formula	symmetry	system	method	remark	result
TiAl4CdO9(10-13)	P-3m1, #164	-	ML-r²SCAN	-	ionization potential 6.8 eV
interface of β-Al0.25Ga1.75O3 with β-In0.5Ga1.5O3, coherently strained to (001)-oriented β-Al0.25Ga1.75O3	-	-	an ML model of a dielectric-dependent hybrid with spin–orbit coupling	this method failed a lab check	conduction band offset (β-In0.5Ga1.5O3 relative to β-Al0.25Ga1.75O3) -0.6 eV
ZnCa5Po8	F-43m, #216	-	ML-r²SCAN	-	enthalpy of formation -1.1 eV atom⁻¹
Ba3CaZn2	P4mm, #99	-	ML-r²SCAN	-	shear modulus 11 GPa
Cu alloyed with Tc (T = 750 K)	-	-	ML-r²SCAN	-	free energy of solute segregation to grain boundaries -0.3 eV
Mn2SiO4	Pnma	at 300 K	ML-r2SCAN+U	-	phonon thermal conductivity of the isotopically pure crystal 4 W/m-K
PaNpO6	I4/mmm, #139	-	ML-r²SCAN	-	hole eff. mass 1.4 m0
(Yb,Ce)Ox-inserted amorphous SiO2/HfO2 (inserted cations: 75% Yb, 25% Ce)	-	-	ML-r²SCAN	a learned potential made the glass; this method failed a lab check; the HfO2 is largely crystalline	ΔVth -0.30 V
Sr3TiO5	I4cm	neutral O vacancy, O-rich	ML-r²SCAN	-	E_f 5.8 eV
RbAgSe4	P212121, #19	-	ML-r2SCAN+rVV10	-	enthalpy of formation -0.5 eV atom⁻¹
PrAl20Mo3P2Rh	Pmmn, #59	-	ML-r²SCAN	-	bulk modulus 121 GPa
Co41Fe38Hf15B6 glass (at.%)	-	-	ML-r²SCAN	a learned potential made the glass	formation energy per atom (E_form) 0.0 eV atom⁻¹
Tl2SrO2	P-3m1, #164	H_i defect	an ML model of the study of a defect (r2SCAN, against HSE06's band edges)	further charges may be stable	E_form (mid-gap Fermi level, growth conditions favoring the defect) 0.8 eV
bilayer HfTeS4	-	-	ML-r2SCAN+rVV10	this method failed a lab check	separation energy per unit area 0.26 J/m²
TaN(11-20) (P-6m2) on a Ti5Si3(0001) substrate	-	-	ML-r2SCAN+rVV10	this method failed a lab check	work of separation per unit area 4.3 J/m²
Co(0001) on top of NaTaO3(001)	-	-	ML-r2SCAN+rVV10	this method failed a lab check	interface separation energy 1.2 J/m²